Machine-learning estimates, not calculations

Crystal & Space group & Case & Method & Remark & Result \\
\hline
orthorhombic hafnia & Pca2$_{1}$ & (P$_{Hf}$–C$_{i}$) defect complex & ML-estimated HSE & - & E$_{bind}$ ((P$_{Hf}$–C$_{i}$)$^{-}$ from P$_{Hf}^{+}$ + C$_{i}^{2-}$, positive = bound) 2.57 eV \\
monoclinic gallium(III) oxide & - & (Al$_{Ga}$–O$_{Ga}$) defect complex & surrogate HSE & shallow levels aren't counted & E(-/2-) - E$_{VBM}$ 3.91 eV \\
Ge & Fd-3m & Ca migration by the vacancy mechanism, diamond-cubic, on Ge's site, paired with a vacancy of Ge, charge +2 & estimated HSE & - & migration barrier 1.79 eV \\
cubic calcium fluoride & Fm$\bar{3}$m & (Hf$_{Ca}$–Zr$_{Ca}$) defect complex & ML-HSE & shallow levels aren't counted & E$_{CBM}$ - E(-/2-) 0.29 eV \\
4H-SiC & P63mc & O on C's site next to Sc on Si's site & surrogate HSE & - & E$_{bind}$ ((O$_{C}$–Sc$_{Si}$)$^{0}$ from O$_{C}^{+}$ + Sc$_{Si}^{-}$, positive = bound) 2 eV \\
cubic indium(III) oxide & - & (N$_{O}$–Y$_{In}$) defect complex & ML-HSE & shallow levels aren't counted & E$_{CBM}$ - E(2+/+) 1.01 eV \\
beta-Si3N4 & P63/m & Al on Si's site next to Ta on Si's site & ML-estimated HSE & shallow levels aren't counted & E(-/2-) - E$_{VBM}$ 5.08 eV \\
wurtzite aluminum nitride & P6$_{3}$mc & (As$_{N}$–v$_{Al}$) defect complex & ML-HSE & shallow levels aren't counted & E(3+/2+) - E$_{VBM}$ 1.22 eV \\
α-quartz silicon dioxide & P3$_{2}$21 & (N$_{O}$–Sc$_{Si}$) defect complex & ML-predicted HSE & shallow levels aren't counted & E$_{CBM}$ - E(-/2-) 2.56 eV \\
theta-aluminum oxide & C2/m & (Li$_{Al}$–Na$_{Al}$) defect complex & estimated HSE & shallow levels aren't counted & E(+/0) - E$_{VBM}$ 0.46 eV \\
C & Fd-3m & I on C's site next to interstitial F & ML-HSE & shallow levels aren't counted & E(2+/+) - E$_{VBM}$ 2.09 eV \\
3C-gallium(III) phosphide & - & (F$_{P}$–In$_{Ga}$) defect complex & surrogate HSE & - & E$_{bind}$ (E$_{F}$ at midgap, positive = bound) 0.65 eV \\